Machine-learning estimates for possibly hypothetical materials:

a Nb(110) contact to 1L-HfS₂ was studied in ML-r2SCAN+rVV10 with HSE06 band edges (remark: this method failed a lab check), where its n-type Schottky barrier equals 0.44 eV.
amorphous SiO2/HfO2 with an oxide layer of V, at 3.6×10¹⁴ cations/cm² was studied in ML-r2SCAN (remark: a learned potential made the glass; this method failed a lab check; the HfO2 is largely crystalline), where its Vth change equals -0.233 V.
Within ML-r2SCAN, tetragonal In1 Zn4 Zr5 (#123) is found to have a formation enthalpy of -0.31 eV atom⁻¹.
A dilute Si impurity in hcp Os was studied in ML-r2SCAN, where its dissolution energy from the elemental solute equals 0.66 eV.
orthorhombic Ag4 La2 Zn3 (#69) was studied in ML-r2SCAN, where its K_0 equals 76 GPa.
Within ML-r2SCAN+U on a learned potential's paths, migration of the Sn interstitial in monoclinic Mn1 O8 Sn2 Ta2 (#15) (ion charge: 2, path: the easiest) is found to have a migration energy barrier of 0.67 eV.
rhombohedral As3 Pd4 Sc1 (#166) was studied in ML-r2SCAN, where its free-carrier plasma frequency equals 4.08 eV.
the junction between Ca₀.₅Sr₀.₅HfO₃ and Sr₀.₅Ba₀.₅TiO₃ grown on SrTiO₃(001) was studied in an ML model of a dielectric-dependent hybrid + spin-orbit coupling (remark: this method failed a lab check), where its CBM of Ba₀.₅Sr₀.₅TiO₃ relative to Sr₀.₅Ca₀.₅HfO₃ equals -2.45 eV.
Within ML-r2SCAN, amorphous Al57Ta26Sc17 oxide (remark: a learned potential made the glass) is found to have a predicted band gap E_g including band-tail states of 3.95 eV.
Within ML-r2SCAN, an orthorhombic Br1 Cs4 F10 I1 Lu2(111) slab (#65) is found to have a surface energy per unit area of 0.23 J/m^2.
Within ML-r2SCAN, tetragonal As1 Li1 N1 Pa1 (#129) is found to have a valence-band hole effective mass of 0.35 m₀.
Si on V's site in LuVO4 (I41/amd) was studied in ML-HSE06 (remark: further charges may be stable), where its (0/-) charge transition level above the VBM equals 0.92 eV.
Within ML-r2SCAN+rVV10 with HSE06 band edges, the interface between Li(110) and LiYF₄(112) (scheelite type) is found to have an n-type Schottky barrier of 2.21 eV.
Within ML-r2SCAN+rVV10, glassy Si–Sr–O (27.3 at.% Si, 9.1 at.% Sr and 63.6 at.% O) (remark: a learned potential made the glass) is found to have a gravimetric density of 2.91 g/cm³.
Zn5Ga10Si5As4P16 (I-4) was studied in ML-r2SCAN, where its predicted E_g equals 1.62 eV.
a bilayer of GdO(OH) was studied in ML-r2SCAN+rVV10 (remark: this method failed a lab check), where its separation work equals 0.652 J/m^2.
Within ML-r2SCAN, monoclinic Ga1 Hf1 Lu1 O5 (#10) is found to have a valence-band hole effective mass of 2.57 m₀.
a monoclinic S3 Si1 Y1(102̄) slab (#14) (from the bulk band edges) was studied in ML-HSE06, where its VBM depth below vacuum equals 6.30 eV.
Within ML-r2SCAN, tetragonal Au8 Cr4 Pr1 (#139) is found to have a formation enthalpy of -0.29 eV atom⁻¹.
Within ML-r2SCAN, tetragonal Ir3 Ni1 Si4 Ti2 (#115) is found to have a formation enthalpy of -0.80 eV atom⁻¹.
Within ML-r2SCAN, an orthorhombic Ir1 O4 Pb1(100) slab (#65) is found to have a *OOH adsorption energy ΔE from r2SCAN of 3.99 eV.
a cubic O20 Sm12 Sn1(111) slab (#197) was studied in ML-r2SCAN (remark: 4f levels left out), where its VBM depth below vacuum equals 5.67 eV.
Within ML-r2SCAN, CuCoSiS4 (Imma) is found to have a shear modulus of elasticity of 70 GPa.
Within ML-r2SCAN on a learned potential's paths, migration of the S interstitial in trigonal ordered Mg₀.₂Cd₀.₈S (#156) (path: the easiest) is found to have a migration energy barrier of 0.52 eV.
triclinic Cs1 F1 H1 O3 P1 (#2) was studied in ML-r2SCAN, where its K_0 equals 19.1 GPa.
Within ML-HSE06, trigonal C1 Ca1 F6 Pd1 (#149) is found to have an electronic dielectric constant of 2.27.
orthorhombic Ca3 Cu2 Zn7 (#71) was studied in ML-r2SCAN, where its formation enthalpy equals -0.22 eV atom⁻¹.
Within ML-r2SCAN, tetragonal Ca1 O5 Te2 (#84) (temperature: 300) is found to have a Tr(κ_L)/3 of the isotopically pure material at 300 K (BTE, r2SCAN functional) of 1.39 W/(m K).
Within ML-r2SCAN, an orthorhombic B3 Ir2 Ti1 W3(021) slab (#63) is found to have a work function of 4.66 eV.
Within ML-r2SCAN+U+rVV10, monoclinic Ca1 Co1 F5 (#14) is found to have an electron effective mass of 48 m₀.
Within ML-r2SCAN+rVV10, monoclinic Ge3 Pb3 S16 Si2 (#12) is found to have a shear modulus of elasticity of 13.3 GPa.
orthorhombic F3 In1 Mn1 (#40) was studied in ML-HSE06, where its predicted E_g equals 3.04 eV.